Estimated by a model fitted to DFT

crystal & method & remark & ideal work of separation (W_sep) [J/m^2] \\
\hline
face-centered cubic Au(111) on tetragonal ZrH₂(101) & estimated r2SCAN+rVV10 & - & 2.28 \\
Im-3m V(110) on Fm-3m KBr(110) & estimated r2SCAN+rVV10 & this method failed a lab check: work of separation & 0.52 \\
CrB-type TaB(010) on D8m W₅Si₃(100) & estimated r2SCAN+rVV10 & - & 3.61 \\
tetragonal CoGa₃(001) on cubic SrTiO₃(100) & estimated r2SCAN+rVV10 & this method failed a lab check: work of separation & 1.35 \\
tetragonal SrNb₄O₆(001) on tetragonal ZnSiAs₂(101) & estimated r2SCAN+rVV10 & this method failed a lab check: work of separation & 0.92 \\
γ-Ni(111) on tetragonal La₂O₂Te(101) & estimated r2SCAN+rVV10 & this method failed a lab check: work of separation & 0.92 \\
tetragonal Ba₂Nb₅O₉(001) on spinel ZnRh₂O₄(100) & estimated r2SCAN+rVV10 & this method failed a lab check: work of separation & 3.16 \\
orthorhombic Bi₂TeO₅(100) on stannite-type Ag₂ZnSnS₄(001) & estimated r2SCAN+rVV10 & - & 0.46 \\
hexagonal SrPd₅(101̄0) on tetragonal CuAu(110) & estimated r2SCAN+rVV10 & - & 2.92 \\
t-HfO₂(100) on rhombohedral Ge₄As₂Te₇(0001) & estimated r2SCAN+rVV10 & - & 0.54 \\
Fm-3m Al(100) on Fm-3m Cs2TeBr6(100) & estimated r2SCAN+rVV10 & this method failed a lab check: work of separation & 0.21 \\
CsCl-type TbMg(111) on tetragonal Ir₃Si(101) & estimated r2SCAN+rVV10 & - & 4.12 \\